Estimated by a model fitted to DFT

| formula | theory | remark | result |
|---|---|---|---|
| tetragonal CdSnAs2(100) on a PbFCl-type BaHCl(001) substrate | surrogate r2SCAN+rVV10 | - | interface separation energy 0.28 J m-2 |
| Pd(001) on MoSi-ended Mo3Si(001) (A15 structure) | surrogate r2SCAN+rVV10 | this method has passed no lab check, and failed one on pairs that react | work of interfacial separation per unit area 4.39 J m-2 |
| film of Ir(001) on tugarinovite-type MoO2(100) | surrogate r2SCAN+rVV10 | this method has passed no lab check, and failed one on pairs that react | work of interfacial separation per unit area 2.27 J m-2 |
| R-3m LiPb(01-12) on P63/mmc Ti2AlC(0001) | surrogate r2SCAN+rVV10 | - | interface separation energy 2.46 J m-2 |
| Pm-3m YZn(111) on I4/mcm Ta5Si3(110) | surrogate r2SCAN+rVV10 | - | interface separation energy 3.32 J m-2 |
| film of Zr(0001) on B-terminated aluminium diboride-type TaB2(0001) | surrogate r2SCAN+rVV10 | this method has passed no lab check, and failed one on pairs that react | work of interfacial separation per unit area 6.55 J m-2 |
| R-3m Sb2Te3(0001) on Fm-3m PbSe(100) | surrogate r2SCAN+rVV10 | - | interface separation energy 0.3 J m-2 |
| hexagonal V2AlC(0001) on a tetragonal NbP(101) substrate | surrogate r2SCAN+rVV10 | - | interface separation energy 4.56 J m-2 |
| monoclinic Bi2In4S9(100) on a rhombohedral NaTmS2(10-14) substrate | surrogate r2SCAN+rVV10 | - | interface separation energy 0.49 J m-2 |
| cubic AlP(100) on a hexagonal MoSe2(0001) substrate | surrogate r2SCAN+rVV10 | - | interface separation energy 0.34 J m-2 |
| cubic LaSn3(110) on a tetragonal Ti4O5(001) substrate | surrogate r2SCAN+rVV10 | - | interface separation energy 1.13 J m-2 |
| tetragonal TiSb2(101) on a tetragonal SnO2(110) substrate | surrogate r2SCAN+rVV10 | this method failed a lab check: work of separation | interface separation energy 1.48 J m-2 |